Estimates, from a fitted model

ML-estimated forbidden gap [eV]
Cd0.3Al0.7P0.68S0.32 2.6
Si0.1Te0.9 0.70
CsNaCl2 7.9
Sr0.06Eu0.94YbTlSe3 1.5
Mg5Si4H2O14 7.6
Rb2GeTa4O9 [P21] 2.0
Nd2CrFeO6 1.9
Tl0.85In0.8Sn0.15Se2 1.7
Al3P3Ir 1.6
Ba9H2C10N20 3.9
Ge0.36Pb0.64Te 0.43
Cs(BiS2)2 1.3
PbSnO2.68S0.32 2.4
Sr4CoAsO8 2.1
MnSb1.7As0.3Se4 0.79
Ba0.48Sn0.52S 2.4
Au2Se0.6O2.4 1.9
Li0.96Co0.04NbO3 3.0
Hf0.96Zr0.04O2 5.6
CsCe2CuTe4 1.2
(NH4)2Mo2O7 [C2/c] 3.9
LiSb3CaSe6 1.1
BaFe2S4 0.79
CaH2O1.98Se0.02 6.2